Calculated results with some random noise added

Calculations on Sr substituting for Hf and the Nb_Hf substitutional defect side by side in monoclinic HfO2 (P21/c) with approximate HSE06 (remark: the host may rearrange around Nb_Hf–Sr_Hf(+1); the host may rearrange around Sr_Hf(0)) yield a binding energy (positive if they attract) (Nb_Hf(+1) + Sr_Hf(0) → Nb_Hf–Sr_Hf(+1)) of 0.19 eV.

With approximate HSE06, we obtain for a single N interstitial immediately neighbouring interstitial N in diamond cubic Si (Fd-3m) a pair binding energy for a Fermi level at mid-gap of 4.33 eV.

Calculations on C at a site normally held by Ga and an empty N lattice site on neighbouring sites in hexagonal GaN with approximate HSE06 (remark: C_Ga–v_N can rearrange into a lower defect) yield a binding energy (positive if they attract) (C_Ga(+1) + v_N(+3) → C_Ga–v_N(+4)) of 1.44 eV.

With approximate HSE06, we obtain for a single As atom replacing Si with the Mg_Si substitutional defect as its nearest neighbour in alpha-quartz SiO2 (P3221) (remark: As_Si–Mg_Si(-3) has rearranged away from the named sites; the host may rearrange around As_Si–Mg_Si(-3); As_Si–Mg_Si(-3) may not be converged) a transition level above valence band (-1/-3) of 6.95 eV.

Calculations on a nearest-neighbor pair of a vacancy on the Al site and a La atom occupying an Al site in α-Al2O3 with approximate HSE06 (remark: La_Al–v_Al(-3) may not be converged; La_Al–v_Al can rearrange into a lower defect; v_Al can rearrange into a lower defect) yield a binding energy (Fermi level at the conduction band's bottom) of 0.97 eV.

Calculations on B on the Al sublattice and O occupying one N site on neighbouring sites in wurtzite AlN (P63mc) with approximate HSE06 yield a binding energy for all-neutral constituents of 1.39 eV.

Calculations on the V_O defect with one Ta atom in place of a host Zr atom as its nearest neighbour in monoclinic ZrO2 with approximate HSE06 yield a pair binding energy for a Fermi level at mid-gap of 0.03 eV.

Calculations on O on C's site next to interstitial H in 4H-SiC with approximate HSE06 yield a binding energy with the Fermi level at the conduction band's bottom of 0.27 eV.

With approximate HSE06, we obtain for Ge substituting for La adjacent to N at a site normally held by O in hexagonal La2O3 a E_B (neutral) of 3.39 eV.

With approximate HSE06, we obtain for Ta replacing a Hf atom beside a Sr atom occupying a Hf site in HfZrO4 (Pc) (an ordered alloy) (remark: the host may rearrange around Sr_Hf–Ta_Hf(+2); the host may rearrange around Sr_Hf(+1)) a binding energy of the complex formed via Sr_Hf(+1) + Ta_Hf(+1) → Sr_Hf–Ta_Hf(+2) of 0.27 eV.

With approximate HSE06, we obtain for the first-neighbour pair formed by an empty Si lattice site and the F_O substitutional defect in hafnon, HfSiO4 (remark: the host may rearrange around F_O–v_Si(+2); a lower state of F_O–v_Si(+2) may be missing; F_O–v_Si(+1) can rearrange into a lower defect; the host may rearrange around F_O–v_Si(+1); F_O–v_Si can rearrange into a lower defect) a thermodynamic +2/+1 level above the valence band of 1.73 eV.

Calculations on migration of interstitial Ru in Ge (Fd-3m) (diamond-cubic, charge 0, unpaired electrons: 2) with approximate r2SCAN yield a migration barrier (in all three dimensions) of 0.27 eV.